Estimates, from a fitted model

Each compound, then its ML-estimated bandgap [eV]
MgZn$_2$S$_{2.95}$Te$_{0.05}$ = 3.9
AlNa$_5$Se$_4$ = 3.0
GdLuBa$_2$O$_6$ = 3.6
SrICl = 5.9
hexagonal Al$_{0.91}$Mn$_{0.09}$N (P6$_3$mc, no. 186) = 5.1
HgEr2Se4 = 1.3
KAs3O8 = 4.2
Rb$_{0.5}$Cs$_{0.5}$Cl = 8.1